Formula & Symmetry & Case & Theory & Remark & Ionization energy [eV] \\
\hline
yttrium magnesium zinc sulfide Y$_{2}$MgZnS$_{5}$ & Cmc2$_{1}$ & (100) surface, from the bulk band edges & ML-HSE06 & - & 5.9 \\
KTa5Si3O19 & I-43m & (110) surface, from the bulk band edges & ML-HSE06 & - & 9.3 \\
potassium sodium magnesium fluoride KNaMg$_{2}$F$_{6}$ & Fm$\bar{3}$m & (110) surface, from the bulk band edges & ML-HSE06 & - & 10.3 \\
(001)-oriented AlP$_{3}$N$_{6}$ surface & Fddd & from the bulk band edges & ML-HSE06 & - & 7.5 \\
Ga2SnO4 & Ama2 & (110) surface, from the bulk band edges & ML-r2SCAN & - & 6.7 \\
Cs2TeI6 & Fm-3m & (311) surface, from the bulk band edges & ML-r²SCAN+rVV10 & - & 5.9 \\
bismuth calcium vanadium oxide BiCa$_{2}$VO$_{6}$ & Pnma & (100) surface, from the bulk band edges & ML-r2SCAN & - & 6.7 \\
calcium aluminum nitride Ca$_{6}$AlN$_{5}$ & P6$_{3}$/mcm & (10$\bar{1}$1) surface, from the bulk band edges & ML-r2SCAN & - & 2.8 \\
(110)-oriented Cu$_{2}$P$_{2}$O$_{7}$ surface & Fdd2 & from the bulk band edges & ML-r2SCAN & - & 7.5 \\
thallium thulium telluride TlTmTe$_{2}$ & R$\bar{3}$m & (0001) surface, from the bulk band edges & ML-HSE06 & 4f levels left out & 3.3 \\
aluminum zinc gallium oxide AlZn$_{2}$Ga$_{3}$O$_{8}$ & P$\bar{6}$2m & (10$\bar{1}$0) surface, from the bulk band edges & ML-r2SCAN & - & 6.9 \\
AgMgF3 & Cmcm & (010) surface, from the bulk band edges & ML-r²SCAN+U & - & 6.0 \\
(211)-oriented Rb$_{3}$Ca$_{4}$Zn$_{2}$Si$_{8}$Sb$_{3}$O$_{20}$ surface & I4/mcm & from the bulk band edges & ML-r²SCAN+rVV10 & - & 4.2 \\
(001)-oriented AuBS$_{2}$ surface & P1 & from the bulk band edges & ML-r²SCAN+rVV10 & - & 5.5 \\
kosmochlor (NaCrSi$_{2}$O$_{6}$) & - & (010) surface, from the bulk band edges & ML-r²SCAN+U & - & 6.4 \\
Rb2HgPdF6 & Fm-3m & (110) surface, from the bulk band edges & ML-r2SCAN & - & 6.0 \\